{"formula": "KHf2Fe7GePt2(100)", "sg": "I4mm", "xc": "ML-r2SCAN+rVV10", "work function φ [eV]": 3.51}
{"formula": "Al", "case": "silver dissolved at low concentration", "xc": "ML-r²SCAN", "ΔH_sol (elemental solute reference) [eV]": 0.21}
{"formula": "MgMoN2", "sg": "P63/mmc", "xc": "ML-r²SCAN", "ion-clamped dielectric constant": 11.4}
{"formula": "Ru3Nb/a-Al2O3 stack", "xc": "ML-r²SCAN", "remark": "a learned potential made the glass", "unrelaxed W_sep [J m-2]": 2.00}